amorphous Sc0.8Er0.2O1.5 on InP / ML-r2SCAN with hybrid band edges (remark: a learned potential made the glass; this method failed a lab check; 4f levels left out) / electron injection barrier 2.57 eV
amorphous Ca2Nb2O7 on GaN / ML-r2SCAN with hybrid band edges (remark: a learned potential made the glass; this method failed a lab check) / electron injection barrier 1.39 eV
amorphous Sn1O1.22N0.52 on 4H-SiC / ML-r2SCAN with hybrid band edges (remark: a learned potential made the glass; this method failed a lab check) / electron injection barrier -1.51 eV
a-BeMgO2 in contact with 3C-SiC / ML-r2SCAN with hybrid band edges (remark: a learned potential made the glass; this method failed a lab check) / electron injection barrier 3.25 eV
a-Ta0.7Al0.3O1.6N0.4 in contact with 1L-MoS2 / ML-r2SCAN with hybrid band edges (remark: a learned potential made the glass; this method failed a lab check) / electron injection barrier 1.04 eV
a-Si0.7Nb0.3O2.15 in contact with GaN / ML-r2SCAN with hybrid band edges (remark: a learned potential made the glass; this method failed a lab check) / electron injection barrier 1.89 eV
a-B0.7Ga0.3O1.5 in contact with GaN / ML-r2SCAN with hybrid band edges (remark: a learned potential made the glass; this method failed a lab check) / electron injection barrier 2.97 eV